## TlBiSnO6 (space group P312), (0001) surface
ML-RPBE results
RPBE adsorption energy of Cl: 0.78 eV

## Ti4Ir5Al (space group P4/mmm), (103) surface
ML-r2SCAN results
E_ads(H) from r2SCAN: -0.92 eV

## Ru3I3O2 (space group P6322), (21-30) surface
ML-r2SCAN results
E_ads(F) from r2SCAN: -0.21 eV

## Li2BiS3 (space group P-1), (100) surface
an ML model of the study of adsorption in HSE06 (starting from r2SCAN+rVV10's structures) results
E_ads(S) from HSE06: 0.77 eV

## Ta3SbS8 (space group P-1), (101) surface
ML-RPBE results
RPBE adsorption energy of S: 0.28 eV

## ScPt2ZnGa2 (space group P-3m1), (10-12) surface
ML-r2SCAN results
E_ads(S) from r2SCAN: -2.01 eV

## Zn2Si7Ge7As6 (space group Ccc2), (010) surface
ML-RPBE results
adsorption energy of CO calculated with the RPBE functional: -0.34 eV

## MgLiAs (space group Pnma), (100) surface
ML-r2SCAN results
E_ads(F) from r2SCAN: -1.24 eV

## SrAg4In8 (space group I4/mmm), (118) surface
ML-r2SCAN results
E_ads(H) from r2SCAN: 0.08 eV

## MnAlO (space group F-43m), (111) surface
an ML model of the study of adsorption in HSE06 (starting from r2SCAN's structures) results
E_ads(H) from HSE06: -0.61 eV

## Pd13Mg3 (space group Amm2), (001) surface
an ML model of the study of adsorption in HSE06 (starting from r2SCAN+rVV10's structures) results
E_ads(S) from HSE06: -1.72 eV

## Ti2Si3 (space group P63/mmc), (10-10) surface
ML-RPBE results
adsorption energy of CO calculated with the RPBE functional: -1.09 eV

## PaTaSi6 (space group C222), (021) surface
an ML model of the study of adsorption in HSE06+D4 (starting from r2SCAN's structures) results
adsorption energy of hydrogen from HSE06 with the D4 dispersion correction: -0.51 eV

## Bi10Cu11As2S23 (space group Pm), (001) surface
an ML model of the study of adsorption in HSE06 (starting from r2SCAN's structures) results
E_ads(S) from HSE06: 0.25 eV

## AgMg2AlS4 (space group Pmn21), (110) surface
an ML model of the study of adsorption in HSE06+D4 (starting from r2SCAN's structures) results
adsorption energy of hydrogen from HSE06 with the D4 dispersion correction: 1.71 eV

## Y7BeB16 (space group Pmma), (011) surface
ML-RPBE results
RPBE adsorption energy of O: -2.49 eV

## LaNi2Bi2 (space group I4/mmm), (103) surface
ML-RPBE results
adsorption energy of CH3 calculated with the RPBE functional: 1.07 eV

## In2SiO5 (space group Pnma), (101) surface
ML-RPBE results
adsorption energy of CO calculated with the RPBE functional: -0.36 eV

## BeCdGe2P4 (space group I-4), (110) surface
an ML model of the study of adsorption in HSE06 (starting from r2SCAN's structures) results
ΔE_ads(NH3) at the HSE06 level: -1.20 eV

## Co3B4 (space group Immm), (100) surface
ML-RPBE results
RPBE adsorption energy of H: -0.30 eV

## TaCo6Al (space group Fm-3m), (111) surface
ML-r2SCAN results
ΔE_OH* (r2SCAN): -1.24 eV

## Ti16IrGe4C8Se8 (space group R3m), (0001) surface
an ML model of the study of adsorption in HSE06 (starting from r2SCAN's structures) results
E_ads(O) from HSE06: 1.67 eV

## Hf6GaN3 (space group P21/m), (20-1) surface
an ML model of the study of adsorption in HSE06 (starting from r2SCAN's structures) results
E_ads(N) from HSE06: -2.73 eV

## Cu2Si (space group P63/mmc), (0001) surface
ML-RPBE results
RPBE adsorption energy of H: 0.11 eV